Estimated by a model fitted to DFT

1. zinc-blende SiGe (F-43m, cubic), Ag–Na defect pair (Ag_Ge–Na_Si), ordered alloy structure: ML-estimated HSE06 (remark: shallow levels aren't counted) double acceptor level (−/2−) above E_v 0.65 eV